WAl2 in P63/mmc; ML-r2SCAN meta-GGA; K0: 172 GPa
Ho2In5Ge in Pmmm; ML-r2SCAN meta-GGA; K0: 65 GPa
Zr2SiO6 in P212121; ML-r2SCAN meta-GGA; K0: 181 GPa
Li4Sm3TmSe8 in Imm2; ML-r2SCAN+rVV10; K0: 48.6 GPa
HgV4O10 in P21; ML-r2SCAN+U; K0: 46.9 GPa
YScCo2Si2Ru2C2 in P-6; ML-r2SCAN meta-GGA; K0: 195 GPa
BaSr2Ta4V2Cu3O21 in Pnma; ML-r2SCAN meta-GGA; K0: 136 GPa
ordered AgMg0.125Zn1.875GaS4 in I-4; ML-r2SCAN meta-GGA; K0: 72 GPa